Estimates for ideal, clean interfaces

| Crystal | Method | Remark | Work of separation [J/m²] |
|---|---|---|---|
| P63/mmc Ti2GaN(0001) on P-3m1 ZrSe2(0001) | estimated r²SCAN+rVV10 | this method failed a lab check: work of separation | 2.25 |
| Fm-3m NdS(100) on I-42m Cu2ZnSiTe4(001) | estimated r²SCAN+rVV10 | this method failed a lab check: work of separation | 1 |
| tetragonal Hf5Te4(100)/cubic TiPtSn(110) interface | estimated r²SCAN+rVV10 | this method failed a lab check: work of separation | 1.23 |
| fcc Ni(100)/cubic PbSe(100) interface | estimated r²SCAN+rVV10 | this method failed a lab check: work of separation | 1.97 |
| cubic MgAu(110)/cubic V3Ge(110) interface | estimated r²SCAN+rVV10 | - | 3.03 |
| orthorhombic YCuS2(100)/hexagonal Ba4Ta2O9(10-10) interface | estimated r²SCAN+rVV10 | - | 0.84 |
| cubic PdCu3(100)/cubic ZnAl2O4(100) interface | estimated r²SCAN+rVV10 | this method failed a lab check: work of separation | 1.79 |
| fcc Pt(100)/tetragonal Pr2O2Te(103) interface | estimated r²SCAN+rVV10 | this method failed a lab check: work of separation | 2.09 |
| Cmcm NbB(001) on I4/mmm Na2HgO2(001) | estimated r²SCAN+rVV10 | this method failed a lab check: work of separation | 2.21 |
| Pnma YAlO3(001) on Fm-3m CeO2(110) | estimated r²SCAN+rVV10 | - | 1.75 |
| I41md NbAs(001) on P42/mmc PtS(101) | estimated r²SCAN+rVV10 | this method failed a lab check: work of separation | 3.48 |
| tetragonal Y2BiO2(001)/hcp Os(0001) interface | estimated r²SCAN+rVV10 | - | 3.38 |
| hexagonal FeSn(10-10)/hexagonal ZrNi3(0001) interface | estimated r²SCAN+rVV10 | - | 3.16 |
| cubic ScPt(110)/tetragonal Zr5Te4(110) interface | estimated r²SCAN+rVV10 | - | 1.4 |
| L21 Co2FeAl(111)/orthorhombic Y3Ge4(001) interface | estimated r²SCAN+rVV10 | - | 3.33 |
| Pm-3m YZn(100) on P-3m1 CaMg2N2(10-11) | estimated r²SCAN+rVV10 | this method failed a lab check: work of separation | 1.64 |
| B2 VTc(100)/cubic Rb2SnCl6(111) interface | estimated r²SCAN+rVV10 | this method failed a lab check: work of separation | 2.02 |
| Pa-3 PtAs2(110) on Fd-3m ZnGa2O4(110) | estimated r²SCAN+rVV10 | - | 1.44 |
| tetragonal Sn(110)/hexagonal YCu5(10-10) interface | estimated r²SCAN+rVV10 | - | 2.31 |
| hexagonal CdSe(0001)B/trigonal CaI2(0001) interface | estimated r²SCAN+rVV10 | - | 0.26 |
| tetragonal Ti2N(111)/hexagonal WSe2(0001) interface | estimated r²SCAN+rVV10 | this method failed a lab check: work of separation | 1.22 |
| cubic InSb(111)A/tetragonal BaTe3(101) interface | estimated r²SCAN+rVV10 | - | 0.49 |
| B20 PdGa(110)/bcc Ta(110) interface | estimated r²SCAN+rVV10 | - | 3.81 |
| B2 VTc(110)/fcc Ag(100) interface | estimated r²SCAN+rVV10 | - | 3.06 |
| Pnma Fe3C(110) on Cmcm HfTe5(010) | estimated r²SCAN+rVV10 | - | 1.1 |
| monoclinic MgGeO3(110)/tetragonal ZrO2(001) interface | estimated r²SCAN+rVV10 | - | 1.1 |
| hexagonal Pt2B(0001)/rhombohedral Ti8C5(01-15) interface | estimated r²SCAN+rVV10 | - | 4.31 |
| Fe(110)/valentinite-type Sb2O3(100) stack | estimated r²SCAN+rVV10 | this method failed a lab check: a work of adhesion's change between two substrates | 0.98 |
| Pb(001)/rock salt-type HfC(001) stack | estimated r²SCAN+rVV10 | this method has passed no lab check, and failed one on pairs that react | 1.05 |
| tetragonal BaNb4O6(001)/orthorhombic Y3Ge5(001) interface | estimated r²SCAN+rVV10 | - | 1.18 |
| CsCl-type NdHg(111)/orthorhombic ScGe2(010) interface | estimated r²SCAN+rVV10 | - | 2.22 |
| orthorhombic ScGe(010)/rhombohedral RbPrSe2(10-14) interface | estimated r²SCAN+rVV10 | this method failed a lab check: work of separation | 0.71 |